KInSn4S10 (#12) by ML-DFT (r2SCAN) => effective mass of holes 1.56 m0
Ga3Au2In (R32) by ML-r2SCAN, from the Fermi surface => mean plasma energy ħω_p 6.42 eV
Mo dissolved in Ir at 500 K by ML-DFT (r2SCAN) => ΔG_seg at grain boundaries -0.16 eV
CsRbMgSn (#38) by ML-hybrid DFT (HSE06) => high-frequency dielectric constant 9.0
Rb2HfBr5F (#107) by ML-r2SCAN+rVV10 => effective mass of holes 1.31 m0
sodium(110) on top of α-cristobalite-type silica(111) by ML-r2SCAN+rVV10 (remark: this method failed a lab check) => separation work 0.92 J m⁻²
SrAl2Br8 (#12), (100) slab by ML-DFT (r2SCAN) => VBM depth below vacuum 7.65 eV
Ir (Fm-3m), dilute As solute by ML-DFT (r2SCAN) => heat of solution with respect to the pure elemental solute 1.61 eV
TiGa2 (#181) by ML-DFT (r2SCAN) => average linear thermal expansivity at T = 300 K 12.7 10⁻⁶/K
Fd-3m LaRu2(100) on Pmc21 AlGaN2(010) [wurtzite (10-10)] by ML-r2SCAN+rVV10 with HSE06 band edges (remark: this method failed a lab check) => n-type SBH 2.13 eV
Si2TeO3 (#168) by ML-G0W0 with spin-orbit coupling => estimated bandgap 5.05 eV
TiIr (#63), (010) slab by ML-RPBE => CO adsorption energy (RPBE) -1.44 eV
MgCu6O8 (#225), (111) slab by ML-RPBE => E_ads(N) from RPBE 2.23 eV
orthopyroxene magnesium metagermanate, lithium atom occupying a magnesium lattice site (Li_Mg) by ML-r2SCAN with HSE06 band edges (remark: further charges may be stable) => (0/-1) acceptor level above the valence band 1.76 eV
defect chalcopyrite zinc aluminum selenide (100) deposited on orthorhombic lanthanum yttrium oxide (100) by ML-r2SCAN+rVV10 with HSE06 band edges => valence band offset (ZnAl2Se4 relative to LaYO3) 0.24 eV
amorphous Al50Ca30La20 oxide by ML-r2SCAN+rVV10 (remark: a learned potential made the glass) => volumetric mass density 3.82 g/cm³
LiCaSb (#216), (311) slab by ML-DFT (r2SCAN) => VBM depth below vacuum 3.82 eV
BaCaSn (#216), temperature: 300 by ML-DFT (r2SCAN) => average lattice thermal conductivity κL at 300 K without isotope scattering (Boltzmann transport equation, r2SCAN) 2.99 W/mK
amorphous Pb55Sr27Hf18 oxide by ML-r2SCAN+rVV10 (remark: a learned potential made the glass) => elastic modulus (E) 42.8 GPa
SrAl2O4 (P21/m) by ML-DFT (r2SCAN) => conduction-band effective mass 0.74 m0
amorphous Si46B30Sc24 oxynitride with 58% N by ML-r2SCAN with HSE06's shift (remark: a learned potential made the glass; this method failed a lab check) => estimated Tauc gap 4.24 eV
RhCuPb4 (#97) by ML-r2SCAN+rVV10 => ΔEf 0.00 eV atom⁻¹
lanthanum(III) oxide (#44), (010) slab by ML-DFT (r2SCAN) => VBM depth below vacuum 4.62 eV
RbCaP3O9 (#45) by ML-DFT (r2SCAN) => high-frequency dielectric constant ε∞ (r2SCAN) 2.40
Ba8SAu2 (#12) by ML-DFT (r2SCAN) => estimated bandgap 0.00 eV
InU6N3 (#11) by ML-DFT (r2SCAN) => shear modulus 53 GPa
RbInSe2 (I-42d) by ML-DFT (r2SCAN) => ΔEf -1.08 eV atom⁻¹
TaHf in contact with a-Al2O3 by ML-DFT (r2SCAN) (remark: a learned potential made the glass) => rigid work of separation 3.67 J m⁻²
ordered SrMg0.5Zn0.5F4 (#216) by ML-r2SCAN+U => conduction-band effective mass 0.57 m0
La3ScO6 (#29) by ML-r2SCANh => static dielectric constant 20.1
magnesium(0001) on top of zinc blende-type silicon carbide (110) by ML-r2SCAN+rVV10 with HSE06 band edges => n-type SBH 0.55 eV
K2PbO3 (Cmc21), (001) surface by ML-DFT (r2SCAN) => VBM depth below vacuum 4.36 eV